Surrogate-model predictions

Formula  Symmetry  Case  Functional  Remark  Result
bixbyite Sc2O3  -  Li occupying one Sc site as a nearest neighbour of substitutional Ca on the Sc site  ML-HSE06  shallow levels aren't counted  thermodynamic charge transition level (0/-1) from the valence band 1.04 eV
C  Fd-3m  complex of S substituting for C and a single Na interstitial at nearest-neighbour separation  surrogate HSE06  shallow levels aren't counted  ε(+2/+1) above the valence band maximum 2.12 eV
monoclinic hafnia  P2₁/c  pair made of substitutional silicon on the hafnium site and vanadium at an interstitial site  ML-estimated HSE06  shallow levels aren't counted  triple donor level (3+/2+) above E_v 2.67 eV
cubic BN  -  Br_N substitution paired with a La_B substitution  ML-HSE06  shallow levels aren't counted  (+2/0) level measured from the valence band maximum 4.54 eV
tetragonal rutile SnO2  -  As on Sn's site next to Be on Sn's site  ML-HSE06  shallow levels aren't counted  ε(+1/0) referenced to the valence band edge 0.82 eV
α-Al2O3  -  Cl_O-Ta_Al pair  surrogate HSE06  shallow levels aren't counted  ε(+3/+2) above the valence band maximum 4.16 eV
c-Si  -  V_Si-Fe_i complex  surrogate HSE06  shallow levels aren't counted  -1/-2 level, VBM-referenced 1.1 eV
4H-SiC  -  first-neighbour pair formed by the Ge_C substitutional defect and the Sr_Si substitutional defect  surrogate HSE06  shallow levels aren't counted  ε(+2/+1) above the valence band maximum 0.53 eV
wurtzite AlN  -  In_Al substitution next to a Cr_i interstitial  ML-estimated HSE06  shallow levels aren't counted  +2/+1 level relative to the VBM 1.9 eV
molybdenite (MoS2)  P63/mmc  nearest-neighbour pair of Ti on the Mo sublattice and O at an interstitial site  ML-HSE06  shallow levels aren't counted  position of the -1/-2 level above the VBM 0.77 eV
hexagonal La2O3  -  I_O-P_La pair  estimated HSE06  shallow levels aren't counted  transition level for -2/-3 relative to the VBM 4.59 eV
Hf0.5Zr0.5O2 in hafnia's polar orthorhombic form, with Hf and Zr in alternate (001) planes  -  complex of a Ca_Hf substitution and W replacing a Zr atom  ML-HSE06  shallow levels aren't counted  -2/-3 thermodynamic level (from VBM) 5.08 eV